Surrogate-model predictions

According to ML-predicted HSE06, In on C's site next to Mg on Si's site in 4H-SiC (P63mc) has a binding energy (positive if they attract) (Fermi level at mid-gap) of 1.38 eV.
At the ML-HSE06 level, Mn on Mg's site next to N on O's site in MgO (Fm-3m) (remark: shallow levels aren't counted) shows a transition level above valence band (0/-1) of 3.56 eV.
At the ML-estimated HSE06 level, O-site C paired with N in an interstitial position in monoclinic gallium(III) oxide shows a binding energy (positive if they attract) (C_O(0) + N_i(-1) → C_O–N_i(-1)) of 1.28 eV.
At the ML-predicted HSE06 level, Ga-site Al paired with Ga-site C in ZB gallium(III) arsenide shows a binding energy (positive if they attract) (Al_Ga(0) + C_Ga(+1) → Al_Ga–C_Ga(+1)) of 0.02 eV.
At the surrogate HSE06 level, La-site B paired with La-site W in rhombohedral LAO shows a binding energy (positive if they attract) (B_La(0) + W_La(+2) → B_La–W_La(+2)) of 0.83 eV.
At the estimated HSE06 level, O-site C paired with Mn in an interstitial position in baddeleyite (zirconium dioxide) shows a binding energy (positive if they attract) (C_O(+6) + Mn_i(+1) → C_O–Mn_i(+7)) of -0.44 eV.
At the surrogate HSE06 level, Zn-site P paired with Zn-site Sb in monoclinic InGaZnO$_4$ (IGZO) (No. 10) (an ordered alloy) (remark: shallow levels aren't counted) shows a transition level above valence band (+6/+4) of 1.38 eV.
At the ML-estimated HSE06 level, P-site C paired with In-site Y in zincblende indium(III) phosphide shows a binding energy (positive if they attract) (C_P(-1) + Y_In(0) + h⁺ → C_P–Y_In(0)) of 0.15 eV.
According to ML-estimated HSE06, Hf-site Ti paired with Hf-site W in monoclinic hafnia (No. 14) (remark: shallow levels aren't counted) has a transition level above valence band (-1/-2) of 5.08 eV.
At the ML-HSE06 level, Cd-site Fe paired with Cd-site Si in zincblende cadmium telluride shows a binding energy (positive if they attract) (Fe_Cd(0) + Si_Cd(0) → Fe_Cd–Si_Cd(0)) of 0.19 eV.
At the estimated HSE06 level, Ru on C's site next to interstitial Cr in C (Fd-3m) (remark: shallow levels aren't counted) shows a transition level below conduction band (+4/+3) of 5.13 eV.
According to surrogate HSE06, Ga-site Re paired with a Ga monovacancy in zincblende gallium antimonide (No. 216) has a binding energy (positive if they attract) (Fermi level at the valence band's top) of 0.63 eV.
At the ML-HSE06 level, Al-site Li paired with Al-site Sn in wurtzite aluminum nitride shows a binding energy (positive if they attract) (Li_Al(-1) + Sn_Al(+1) → Li_Al–Sn_Al(0)) of 0.74 eV.
According to estimated r2SCAN, diffusion of Te-site Si via Te vacancies in zincblende zinc telluride (No. 216) (2+ charge state) has a migration barrier of 1.44 eV.
At the estimated HSE06 level, F on N's site next to W on Ga's site in wurtzite GaN (P63mc) (remark: shallow levels aren't counted) shows a transition level above valence band (+5/+4) of 0.34 eV.
At the ML-HSE06 level, Al-site Cd paired with Al-site Si in theta-aluminum oxide (No. 12) (remark: shallow levels aren't counted) shows a transition level above valence band (0/-2) of 6.48 eV.
According to estimated HSE06, diffusion of Zn-site W via Zn vacancies in zincblende zinc sulphide (No. 216) (2+ charge state) has a migration barrier of 2.11 eV.
According to ML-HSE06, As on In's site next to Nb on In's site in bixbyite In2O3 (Ia-3) has a binding energy (positive if they attract) (Fermi level at the host's own trapped hole's level) of -0.86 eV.
At the ML-predicted HSE06 level, Al on Ge's site next to Zn on Ge's site in diamond-cubic Ge (Fd-3m) shows a binding energy (positive if they attract) (Fermi level at the valence band's top) of -0.13 eV.
At the ML-estimated HSE06 level, interstitial Si paired with interstitial Si in c-silicon shows a binding energy (positive if they attract) (Fermi level at mid-gap) of 3.29 eV.
According to surrogate HSE06, Ge-site Mg paired with Ge-site W in α-quartz germania (remark: shallow levels aren't counted) has a transition level below conduction band (+1/0) of 3.85 eV.
At the ML-predicted r2SCAN level, diffusion of Ti-site Cd via Ti vacancies in rocksalt titanium monocarbide (No. 225) shows a migration barrier of 5.02 eV.
According to estimated HSE06, Si-site Fe paired with N-site O in β-silicon nitride has a binding energy (positive if they attract) (Fermi level at mid-gap) of 1.5 eV.
According to estimated HSE06, C on O's site next to interstitial Li in wurtzite ZnO (P63mc) has a binding energy (positive if they attract) (between neutral defects) of 1.32 eV.